compound & symmetry & functional & formation energy [eV/atom] \\
\hline
LaYCu10 & Pmmm & ML-r²SCAN & -0.1 \\
Na₃AmI₆ & R3, #146 & ML-r²SCAN+rVV10 & -1.4 \\
C₁₂H₁₈O₂S & C2, #5 & ML-r²SCAN+rVV10 & -0.2 \\
HfMoTeSe₃ & P-3m1, #164 & ML-r²SCAN & -1.0 \\